rhombohedral VMg2CaO4 in R-3m, no. 166 by ML-r2SCAN+U+rVV10 => K0 158 GPa
tetragonal Ir5Zr3Mg2 in I4/mmm, no. 139 by ML-PBEsol => K0 186 GPa
hexagonal ReW2C3 in P-62m, no. 189 by ML-r2SCAN => K0 367 GPa
hexagonal Bi3Pm in P63/mmc, no. 194 by ML-r2SCAN => K0 53 GPa
tetragonal CaSr4Ge3 in I4/mcm, no. 140 by ML-PBEsol => K0 35.5 GPa
K2Ba2Cu3RuO9 in P21/c by ML-r2SCAN => K0 76 GPa
monoclinic Pt4SrSb6 in P21/c, no. 14 by ML-r2SCAN => K0 107 GPa
tetragonal Cu4Mn4Te3SeO4 in I4mm, no. 107 by ML-r2SCAN => K0 67 GPa